Output of a DFT surrogate for materials that may not exist (not calculations).

Calculations on orthorhombic Sc$_2$BeSi$_3$Ni$_6$ in No. 53 with ML-r2SCAN yield an abs((N_↑ − N_↓)/(N_↑ + N_↓)) at E$_F$ of 3.2 %.